## RbFe(CO3)2 (space group R3, no. 146), 300 K
ML-r²SCAN+U results
phonon thermal conductivity of the isotopically pure crystal: 2.0 W/(m K)

## BaY2PdSe4 (space group Pm)
ML-r²SCAN results
isotropic average of the lattice thermal conductivity tensor at 300 K without isotopic disorder (phonon Boltzmann equation, r2SCAN meta-GGA): 1.3 W/(m K)

## Sr2Lu4Pd2S5O5 (space group Pnma, no. 62), temperature: 300
ML-r²SCAN results
isotropic average of the lattice thermal conductivity tensor at 300 K without isotopic disorder (phonon Boltzmann equation, r2SCAN meta-GGA): 2.1 W/(m K)

## BiInO3 (space group C2/c, no. 15)
ML-r²SCAN results
isotropic average of the lattice thermal conductivity tensor at 300 K without isotopic disorder (phonon Boltzmann equation, r2SCAN meta-GGA): 2.4 W/(m K)

## Ba2PaTl3S2O4 (space group Immm, no. 71)
ML-r²SCAN+rVV10 results
isotropic average of the lattice thermal conductivity tensor at 300 K without isotopic disorder (phonon Boltzmann equation, r2SCAN meta-GGA): 1.0 W/(m K)

## ZnAl2Te2S2 (space group C2, no. 5), 300 K
ML-r²SCAN+rVV10 results
phonon thermal conductivity of the isotopically pure crystal: 8 W/(m K)

## Y2Cu2O5 (space group Pmmn, no. 59), 300 K
ML-r²SCAN+U results
phonon thermal conductivity of the isotopically pure crystal: 6 W/(m K)

## Cs2SnSe3 (space group P-1)
ML-r²SCAN results
isotropic average of the lattice thermal conductivity tensor at 300 K without isotopic disorder (phonon Boltzmann equation, r2SCAN meta-GGA): 0.3 W/(m K)

## HfSnO4 (space group I-4m2)
ML-r²SCAN results
isotropic average of the lattice thermal conductivity tensor at 300 K without isotopic disorder (phonon Boltzmann equation, r2SCAN meta-GGA): 22 W/(m K)

## Ba2SnTe3 (space group I4/mmm, no. 139)
ML-r²SCAN+rVV10 results
isotropic average of the lattice thermal conductivity tensor at 300 K without isotopic disorder (phonon Boltzmann equation, r2SCAN meta-GGA): 1.4 W/(m K)

## C14H12N4 (space group R-3m)
ML-r²SCAN results
isotropic average of the lattice thermal conductivity tensor at 300 K without isotopic disorder (phonon Boltzmann equation, r2SCAN meta-GGA): 2.5 W/(m K)

## Ba3Mg8Al2Se11S3 (space group Pc, no. 7), 300 K
ML-r²SCAN+rVV10 results
phonon thermal conductivity of the isotopically pure crystal: 0.8 W/(m K)

## Ba6La4CdSb10 (space group P21/m), temperature: 300
ML-r²SCAN results
isotropic average of the lattice thermal conductivity tensor at 300 K without isotopic disorder (phonon Boltzmann equation, r2SCAN meta-GGA): 1.3 W/(m K)

## BiOI (space group P4/nmm), at 300 K
ML-r²SCAN+rVV10 results
phonon thermal conductivity of the isotopically pure crystal: 2.7 W/(m K)

## YbAsO4 (space group I41/a, no. 88), 300 K
ML-r²SCAN results
phonon thermal conductivity of the isotopically pure crystal: 7 W/(m K)

## ordered Rb0.5Li0.5SiAsS4 (space group P21/m, no. 11)
ML-r²SCAN+rVV10 results
isotropic average of the lattice thermal conductivity tensor at 300 K without isotopic disorder (phonon Boltzmann equation, r2SCAN meta-GGA): 0.7 W/(m K)

## AgZrSi2O7 (space group C2, no. 5), 300 K
ML-r²SCAN results
phonon thermal conductivity of the isotopically pure crystal: 2.3 W/(m K)

## C16H19NO (space group P-1, no. 2), 300 K
ML-r²SCAN results
phonon thermal conductivity of the isotopically pure crystal: 1.6 W/(m K)

## Ba16SrCa7Te24 (space group Fddd, no. 70), 300 K
ML-r²SCAN+rVV10 results
phonon thermal conductivity of the isotopically pure crystal: 2.5 W/(m K)

## Na6Ge2S7 (space group C2/c, no. 15)
ML-r²SCAN+rVV10 results
isotropic average of the lattice thermal conductivity tensor at 300 K without isotopic disorder (phonon Boltzmann equation, r2SCAN meta-GGA): 0.6 W/(m K)

## NaSmTiO4 (space group Pnma, no. 62), 300 K
ML-r²SCAN results
phonon thermal conductivity of the isotopically pure crystal: 3 W/(m K)

## CaPr2HgS5 (space group I4/mcm, no. 140), 300 K
ML-r²SCAN results
phonon thermal conductivity of the isotopically pure crystal: 0.9 W/(m K)

## Cs2Mn3S4 (space group Ibam, no. 72), temperature: 300
ML-r²SCAN+rVV10 results
isotropic average of the lattice thermal conductivity tensor at 300 K without isotopic disorder (phonon Boltzmann equation, r2SCAN meta-GGA): 2.1 W/(m K)

## TeS2 (space group C2)
ML-r²SCAN+D4 results
isotropic average of the lattice thermal conductivity tensor at 300 K without isotopic disorder (phonon Boltzmann equation, r2SCAN meta-GGA): 2.2 W/(m K)